These calculated values have been blurred a little, so none is exact

We ran approximate HSE06 on the Be–B complex (BeSi–BSi) in 4H-SiC and found that its Eb for B_Si (q = -1) + Be_Si (q = 0) ⇌ (B_Si-Be_Si) (q = -1) (positive if bound) is 0.85 eV.

We ran approximate HSE06 on the O–O complex (O_i–O_i) in monoclinic HfO2 and found that its (2+/1+) charge transition level above the VBM is 1.08 eV.